Surrogate-model predictions for known or invented materials (not first-principles results).

- Fm-3m CaO(100) on F-43m ZnS(110): ML-r2SCAN+rVV10 (remark: this method failed a lab check) work of separation 0.57 J/m²
- Mg3Co(ON)3 in P63/m, hexagonal: ML-HSE06 predicted band gap 2.55 eV
- glassy Y17.8Si13.5Ta4.3O64.4: ML-r²SCAN (remark: a learned potential made the glass) predicted gap with tail states 4.28 eV
- Zr3Mn4PoO12 in P2/m, monoclinic, H_{i}: ML-r2SCAN with HSE06 band edges (remark: further charges may be stable) transition level above valence band (+1/0) 1.91 eV
- HfSn3Pb4O12 in C2/m, monoclinic: ML-r²SCAN predicted band gap 2.67 eV
- CoAl (110)/fluorite-structured CaF2 (111) stack: ML-r2SCAN+rVV10 with HSE06 band edges electron barrier 3.54 eV
- junction between HgZnS (Hg fraction 0.5625) and AlGaAs (Al fraction 0.5) on GaAs(001): ML-HSE06 with spin–orbit coupling (remark: this method failed a lab check) hole barrier from the first layer into the second -0.70 eV
- amorphous Si61Ta31Mg8 oxide: an ML model of a learned potential density 3.84 g/cm³